Task: estimate the ML-r2SCAN meta-GGA result for a (10$\bar{1}$0)-oriented surface of InZr$_2$SiN$_5$ (space group P6$_3$/mmc, hexagonal).
Answer: surface energy γ 1.40 J/m^2

Q: What does ML-r2SCAN meta-GGA give for a (001)-oriented surface of CaLa$_2$In$_2$O$_7$ (space group I4/mmm, tetragonal)?
A: The surface energy γ is 0.92 J/m^2.